Be3W on amorphous ZrO2 was studied in ML-r²SCAN (remark: a learned potential made the glass), where its ideal work of separation with unrelaxed surfaces equals 3.4 J m⁻².
Se3SiSn (P42/mnm, #136) was studied in ML-r2SCAN+rVV10, where its ΔH_f equals -0.4 eV/atom.